Surrogate-model predictions

CaZn2P2(10-11) on CuSbS2(001)
functional: estimated r²SCAN+rVV10
W_sep: 0.6 J m-2

Co2FeSi(100) on PdF4(100)
functional: estimated r²SCAN+rVV10
remark: this method failed a lab check: work of separation
W_sep: 4.6 J m-2

P-6m2 NbN(10-10) on P-421c Pd4S(001)
functional: estimated r²SCAN+rVV10
W_sep: 2 J m-2

PtIn2(110) on ScPdSb(110)
functional: estimated r²SCAN+rVV10
remark: this method failed a lab check: work of separation
W_sep: 2.4 J m-2

VRh3(100) on CaMoO4(001)
functional: estimated r²SCAN+rVV10
remark: this method failed a lab check: work of separation
W_sep: 2.1 J m-2

Pbcn V2C(110) on P4/mmm CoPt(100)
functional: estimated r²SCAN+rVV10
W_sep: 5.1 J m-2

IrGe(011) on BaWO4(101)
functional: estimated r²SCAN+rVV10
remark: this method failed a lab check: work of separation
W_sep: 0.6 J m-2

MoP(0001) on cubic ZnS(110)
functional: estimated r²SCAN+rVV10
remark: this method failed a lab check: work of separation
W_sep: 2.3 J m-2

Ag(001) deposited on MnP-structured PtSi(011)
functional: estimated r²SCAN+rVV10
remark: this method has passed no lab check, and failed one on pairs that react
W_sep: 2.2 J m-2

Al(111) on Ta5Ge3(101)
functional: estimated r²SCAN+rVV10
W_sep: 2.8 J m-2

Sn(100) on MoC(10−11) (tungsten carbide structure)
functional: estimated r²SCAN+rVV10
remark: this method has passed no lab check, and failed one on pairs that react
W_sep: 2.5 J m-2

YGe(010) on Co2MnAl(110)
functional: estimated r²SCAN+rVV10
W_sep: 2.9 J m-2